Surrogate-model predictions

alpha-alumina (R-3c), F_{O}–Fe_{Al} complex; ML-hybrid DFT (HSE06) (remark: shallow levels aren't counted); transition level above valence band (-1/-2) 7.58 eV